Q: What does ML-r²SCAN give for the monoclinic SnSi23O48 (001) surface (No. 5) (from the bulk band edges)?
A: The IP is 8.82 eV.

Q: What does ML-r²SCAN+U give for the triclinic Co2As2O5 (010) surface (No. 2) (from the bulk band edges)?
A: The IP is 5.78 eV.

Q: What does ML-r²SCAN+rVV10 give for the monoclinic V2Se9 (11-1) surface (No. 15) (from the bulk band edges)?
A: The IP is 5.14 eV.

Q: What does ML-HSE give for the cubic Mg2PtWO6 (100) surface (No. 225) (from the bulk band edges)?
A: The IP is 5.58 eV.

Q: What does ML-r²SCAN give for the orthorhombic MgSnO4 (010) surface (No. 65) (from the bulk band edges)?
A: The IP is 7.29 eV.

Task: estimate the ML-r²SCAN result for the monoclinic LaAgCr2O8 (010) surface (No. 12) (from the bulk band edges).
Answer: IP 6.93 eV

Q: What does ML-r²SCAN give for the (102) surface of Cu2MgSiS4 (I-42m) (from the bulk band edges)?
A: The IP is 5.38 eV.

Q: What does ML-r²SCAN give for the (10-1) surface of Ca2AlNbO6 (P21/c) (from the bulk band edges)?
A: The IP is 6.97 eV.